Surrogate-model predictions

* film of YPtSb(100) on Ag2BaGeS4(001): ML-estimated r2SCAN+rVV10 work of separation 1.2 J m⁻²
* film of PaN(111) on CaTi2O4(010): ML-estimated r2SCAN+rVV10 work of separation 3.2 J m⁻²
* film of NdCd(100) on PtSi(011): ML-estimated r2SCAN+rVV10 work of separation 3.2 J m⁻²
* film of Cu2O(111) on K3As(10-10): ML-estimated r2SCAN+rVV10 work of separation 0.7 J m⁻²